ML estimates (not first-principles results):

[ML-r²SCAN+rVV10] CdAsP (P3m1, No. 156): hole density-of-states effective mass = 1.2 m0
[ML-r²SCAN+rVV10] Ca₁₂Sb₄As₂Se₃ (P2, No. 3): hole density-of-states effective mass = 0.9 m0
[ML-r2SCAN] Ag₂SeF₆ (P4₂/mnm, No. 136): hole density-of-states effective mass = 6 m0
[ML-r2SCAN] Tm₂SiS₅ (P2₁/c, No. 14): hole density-of-states effective mass = 2.5 m0
[ML-r²SCAN+rVV10] Li2Ca2BiSb (P-6m2): hole density-of-states effective mass = 0.35 m0
[ML-r2SCAN] KSrTaO₄ (I4mm, No. 107): hole density-of-states effective mass = 7 m0
[ML-r²SCAN+rVV10] Ag₃ZrTeI₅ (Cm, No. 8): hole density-of-states effective mass = 1.8 m0
[ML-r²SCAN+rVV10] Ba4Mg3NbSi3BiO10 (P-1): hole density-of-states effective mass = 3.0 m0
[ML-r2SCAN] Cs4Ge3B6O17 (Cc): hole density-of-states effective mass = 15 m0
[ML-r²SCAN+rVV10] RbScTe2 (R-3m): hole density-of-states effective mass = 0.9 m0
[ML-r2SCAN] LaC₂IO₆ (C2/c, No. 15): hole density-of-states effective mass = 11 m0
[ML-r2SCAN] LiNb₁₃O₃₃ (C2/m, No. 12): hole density-of-states effective mass = 6 m0